Estimates from a network trained on simulations for known or invented materials (not calculations).

According to ML-r²SCAN, Pt6Cu2Zn (space group P-31m) has an unscreened plasma energy of the conduction electrons of 5.50 eV. At the ML-r²SCAN level, SrPdSn (space group P-3) shows an unscreened plasma energy of the conduction electrons of 2.79 eV. According to ML-r2SCAN+rVV10, SrAu2Sn (space group P63/mmc) has an unscreened plasma energy of the conduction electrons of 5.41 eV. At the ML-r²SCAN level, Pd2CuIn (space group P4/mmm) shows an unscreened plasma energy of the conduction electrons of 5.17 eV. According to ML-r²SCAN, La3Ni4Zn4 (space group Immm) has an unscreened plasma energy of the conduction electrons of 3.57 eV. According to ML-r²SCAN, NbZnW5Au3 (space group R-3m) has an unscreened plasma energy of the conduction electrons of 3.92 eV. At the ML-r²SCAN level, Y2Fe3Al (space group P6_3/mmc) shows an unscreened plasma energy of the conduction electrons of 1.97 eV. At the ML-r²SCAN level, Sr3Al4In4 (space group Immm) shows an unscreened plasma energy of the conduction electrons of 3.37 eV.